Estimates, from a fitted model

A: ZnO₄ has an ML-estimated ΔH_f of -0.50 eV/atom.

A: Ho2O2C0.4Si0.6N2 has an ML-estimated fundamental gap of 4.49 electron volts.

A: CdAg₄Ge₁.₈₄Sn₀.₁₆S₇ (space group Cc, monoclinic) has an ML-estimated fundamental gap of 1.94 electron volts.

A: LiY₀.₆Lu₀.₄F₄ has an ML-estimated thermal conductivity of 7.8 W/(m K).

A: Pb₀.₇₉Sr₀.₂₁Ti₀.₉₉₅Mn₀.₀₀₅O₃ has an ML-estimated direct gap of 3.17 eV.

A: Rb1.38K1.62NdBr6 has an ML-estimated fundamental gap of 5.01 electron volts.

A: Cs₃Ti₅WSe₅N₅O₂ has an ML-estimated tensile modulus of 87 GPa.

A: BaGeTeO6 has an ML-estimated atomic volume of 14.5 Å³.